Estimated by a model fitted to DFT

compound & symmetry & system & theory & remark & result \\
\hline
AlN & - & S incorporated on the N sublattice next to Sr incorporated on the Al sublattice & ML-estimated HSE & shallow levels aren't counted & (+/0) charge transition level below the CBM 4.72 eV \\
β-Ga$_{2}$O$_{3}$ & C2/m & S incorporated on the O sublattice next to W incorporated on the Ga sublattice & ML-HSE & - & binding energy of the complex ((S$_{\mathrm{O}}$–W$_{\mathrm{Ga}}$)[5+] from S$_{\mathrm{O}}$[2+] + W$_{\mathrm{Ga}}$[3+], energy released on pairing) -1.54 eV \\
ceria (CeO2) & Fm-3m & Al on Ce's site next to B on Ce's site & ML-estimated HSE & shallow levels aren't counted & (0/2-) charge transition level above the VBM 1.31 eV \\
SiC & P63mc & Mo migration by the interstitial mechanism, 4H, charge +2 & ML-r²SCAN & - & migration barrier 3.12 eV \\
α-quartz GeO2 & P3121 & vacancy of Ge next to interstitial Mn & surrogate HSE & - & binding energy of the complex ((Vac$_{\mathrm{Ge}}$–Mn$_{\mathrm{i}}$)[2-] from Vac$_{\mathrm{Ge}}$[2-] + Mn$_{\mathrm{i}}$[0], energy released on pairing) 5.15 eV \\
monoclinic HfO2 & P21/c & Al on Hf's site next to interstitial Fe & surrogate HSE & shallow levels aren't counted & (0/-) charge transition level below the CBM 1.66 eV \\
CdTe & - & migration of the Si interstitial, doubly negative & estimated r²SCAN & - & migration barrier 0.82 eV \\
ordered Hf$_{0.5}$Zr$_{0.5}$O$_{2}$ & Pc & La incorporated on the Zr sublattice next to the Cu interstitial, chemically ordered alloy & surrogate HSE & - & binding energy of the complex (Fermi level in the middle of the gap, energy released on pairing) 0.33 eV \\
diamond-cubic C & Fd$\bar{3}$m & vacancy-assisted diffusion of substitutional Be on C sites, doubly negative & ML-predicted r²SCAN & - & migration barrier 4.56 eV \\
corundum (Al$_{2}$O$_{3}$) & - & In incorporated on the Al sublattice next to Zr incorporated on the Al sublattice & estimated HSE & - & binding energy of the complex ((In$_{\mathrm{Al}}$–Zr$_{\mathrm{Al}}$)[2-] from In$_{\mathrm{Al}}$[-] + Zr$_{\mathrm{Al}}$[-], energy released on pairing) 1.2 eV \\
Si & - & substitutional Au next to the Cl interstitial & surrogate HSE & shallow levels aren't counted & (0/-) charge transition level below the CBM 0.26 eV \\
ZnO & - & C incorporated on the Zn sublattice next to Te incorporated on the O sublattice & ML-estimated HSE & - & binding energy of the complex ((C$_{\mathrm{Zn}}$–Te$_{\mathrm{O}}$)[0] from C$_{\mathrm{Zn}}$[0] + Te$_{\mathrm{O}}$[0], energy released on pairing) 1.52 eV \\
GaP & - & Zn incorporated on the Ga sublattice next to the Cr interstitial & surrogate HSE & - & binding energy of the complex (neutral defects, energy released on pairing) 2.07 eV \\
Y2O3 & Ia-3 & Pt migration by the interstitial mechanism, bixbyite, charge +4 & ML-r²SCAN & - & migration barrier 1.98 eV \\
beta-Si$_{3}$N$_{4}$ & - & As incorporated on the Si sublattice next to P incorporated on the N sublattice & ML-predicted HSE & - & binding energy of the complex (Fermi level in the middle of the gap, energy released on pairing) 0.78 eV \\
garnet Y$_{3}$Al$_{5}$O$_{12}$ & Ia$\bar{3}$d & migration of the Pd interstitial, doubly positive & ML-estimated r²SCAN & - & migration barrier 0.92 eV \\